Update: R-3m Ga5.88Ag0.12P ML-estimated lattice parameter a is 9.38 angstroms. Update: BTeH₃CNCl₃ ML-estimated φ is 6.09 eV.